For the model, BrF gets an ML-estimated shear modulus of 5.9 gigapascals. For the model, FeTaTe4 gets an ML-estimated shear modulus of 20.4 gigapascals. For the model, LaNi4Sn gets an ML-estimated shear modulus of 37.6 gigapascals. For the model, Zr2Ni0.73Fe0.27 gets an ML-estimated shear modulus of 24.6 gigapascals. For the model, Nb2B0.35As0.65C gets an ML-estimated shear modulus of 138 gigapascals. For the model, AlB2Ce2 (Cmmm) gets an ML-estimated shear modulus of 56 gigapascals. For the model, Al2Fe3Se12Si3 gets an ML-estimated shear modulus of 25.8 gigapascals.